LaRhPtCa2 (Pmmm) by ML-r2SCAN meta-GGA → Fermi-level density of states 0.377 per eV per atom
tetragonal HfMg₂O₄ (No. 139) by ML-r2SCAN meta-GGA → Debye characteristic temperature 494 K
orthorhombic Mn₄Ti₃Ta (No. 47) by ML-r2SCAN meta-GGA → formation enthalpy with spin-orbit coupling -0.10 eV/atom
triclinic Ag₂Ni₃As₄O₁₄ (No. 2) by ML-r²SCAN+U → net spin moment 0.000 μ_B/atom
YCu2Al9 (I41/amd) by ML-r2SCAN meta-GGA → reflectivity at 633 nm 77.1 %
tetragonal Zn₉Mg₉Hf₆N₇ (No. 123) by ML-r2SCAN meta-GGA → imaginary part of the dielectric constant due to interband transitions at 0.75 eV 33.8
monoclinic WMnNa₂S₆ (No. 14) by ML-r²SCAN+U → E(next same-spin CB) − E(lowest CB) 0.01 eV
orthorhombic GaCa₆As (No. 38) by ML-r2SCAN meta-GGA → elastic anisotropy index Aᵁ 1.01
tetragonal Ca₃InAg₄La₂ (No. 115) by ML-r2SCAN meta-GGA → reflectivity at the dip 41.8 %
orthorhombic AlIr₃Sr₂Si₄ (No. 42) by ML-r2SCAN meta-GGA → B/G ratio 2.33
monoclinic RuSr₂RaO₆ (No. 14) by ML-r2SCAN meta-GGA → largest sphere-integrated spin magnetic moment 1.07 μB
hexagonal Al₃Ni (No. 176) by ML-r²SCAN+rVV10 → E_coh per atom 4.45 eV/atom